Surrogate-model predictions

Within surrogate r2SCAN+rVV10, Pm-3n Nb3Au(100) on Pm-3n V3Si(100) is found to have an interface separation energy of 4.3 J m-2. Within surrogate r2SCAN+rVV10, a Sn(100)/Ta-terminated TaN(101̄1) (tungsten carbide type) stack (remark: this method has passed no lab check, and failed one on pairs that react) is found to have a work of interfacial separation per unit area of 2.99 J m-2. a C49 ZrSi₂(010)/monoclinic Ni₃Sn₄(001) stack was studied in surrogate r2SCAN+rVV10, where its interface separation energy equals 2.45 J m-2. Within surrogate r2SCAN+rVV10, an orthorhombic K₂Se₃(110)/hexagonal Sr₃GaN₃(0001) stack is found to have an interface separation energy of 0.7 J m-2. a cubic Mo₃Ga(111)/α-MoGe₂(001) stack was studied in surrogate r2SCAN+rVV10, where its interface separation energy equals 4.31 J m-2. a Ca(111)/shcherbinaite-type V₂O₅(001) stack was studied in surrogate r2SCAN+rVV10 (remark: this method failed a lab check: a work of adhesion's change between two substrates), where its work of interfacial separation per unit area equals 3.49 J m-2. an antifluorite Ir₂P(111)/rock-salt HoAs(100) stack was studied in surrogate r2SCAN+rVV10, where its interface separation energy equals 2.4 J m-2. Within surrogate r2SCAN+rVV10, a C15 NdMg₂(110)/cubic BeS(110) stack (remark: this method failed a lab check: work of separation) is found to have an interface separation energy of 1.09 J m-2. a hexagonal Cd(0001)/α-V₂C(010) stack was studied in surrogate r2SCAN+rVV10, where its interface separation energy equals 2.17 J m-2. a cubic YB₁₂(111)/CsCl-type PrCd(100) stack was studied in surrogate r2SCAN+rVV10, where its interface separation energy equals 3.66 J m-2. a CsCl-type ThTe(111)/cubic ZnS(110) stack was studied in surrogate r2SCAN+rVV10 (remark: this method failed a lab check: work of separation), where its interface separation energy equals 1.49 J m-2. Fddd RuAl2(111) on C2/c Nb2O5(100) was studied in surrogate r2SCAN+rVV10, where its interface separation energy equals 1.99 J m-2.